Machine-learning estimates, not calculations

formula; theory; remark; W_sep [J/m2]
Fm-3m Ar(111)/P4/mmm Ca3BN3(110); estimated r2SCAN+rVV10; -; 0.14
P63/mcm Zr5Al3C(10-10) on Fd-3m MgCu2(110); estimated r2SCAN+rVV10; -; 2.98
Pm-3m SrTl(110)/P4/mmm Ba2Nb5O9(001); estimated r2SCAN+rVV10; -; 1.13
Pbcn Mo2C(111)/P2_1/m Zn3Mo2O9(101); estimated r2SCAN+rVV10; this method failed a lab check: work of separation; 2
P6_422 TaSi2(0001)/P6_3/mmc Pm(0001); estimated r2SCAN+rVV10; -; 3.2
Pm-3m ZrRh3(100)/Fm-3m CaF2(110); estimated r2SCAN+rVV10; this method failed a lab check: work of separation; 0.93
Pm-3m CoAl(110)/Pm-3m SrTl(110); estimated r2SCAN+rVV10; -; 2.13
Fm-3m Au(110)/Fm-3m HfB12(110); estimated r2SCAN+rVV10; -; 3.32
Fm-3m NaF(100)/P4_2/mnm MgH2(101); estimated r2SCAN+rVV10; -; 0.35
P6/mmm HfB2(0001)/Fd-3m PrPt2(110); estimated r2SCAN+rVV10; -; 4.66
P4_2/mnm RuO2(100)/P-43m Cu3VSe4(110); estimated r2SCAN+rVV10; this method failed a lab check: work of separation; 1.04
Im-3m Mo(110)/P4_2/n Hf3Ge(110); estimated r2SCAN+rVV10; -; 4.77
Cmcm TaB(010) on Pnma CaZrO3(001); estimated r2SCAN+rVV10; this method failed a lab check: work of separation; 2.8
Pnma Ru2Si(001)/P-3m1 SrZn2P2(10-11); estimated r2SCAN+rVV10; this method failed a lab check: work of separation; 1.61
Pd(001) on WO3(−101) (monoclinic tungsten trioxide structure); estimated r2SCAN+rVV10; this method failed a lab check: a work of adhesion's change between two substrates; 0.65
I4/mmm In(110) on Pm-3m TmMg(100); estimated r2SCAN+rVV10; -; 2.37
P6_3/mmc Os(10-11)/P6_3/mmc Na3P(0001); estimated r2SCAN+rVV10; this method failed a lab check: work of separation; 1.87
Im-3m Li(100) on I4/mcm W2B(001); estimated r2SCAN+rVV10; -; 2.34
P4/mbm Ta3B2(100)/P4_2/mnm SnO2(100); estimated r2SCAN+rVV10; this method failed a lab check: work of separation; 3.88
P4_2/mnm MoO2(101)/Cmcm ZrSi(001); estimated r2SCAN+rVV10; -; 3.01
Pm-3m SrZrO3(100)/Pbcn Rh2S3(100); estimated r2SCAN+rVV10; -; 1.64
PbF2(111)–Fe(110) interface; estimated r2SCAN+rVV10; this method failed a lab check: a work of adhesion's change between two substrates; 1.17
P-3m1 SiTe2(01-11) on Pnma Na2S5(011); estimated r2SCAN+rVV10; this method failed a lab check: work of separation; 0.25
P6_3/mmc Ti2AlC(0001)/I4_1md NbP(101); estimated r2SCAN+rVV10; -; 4.89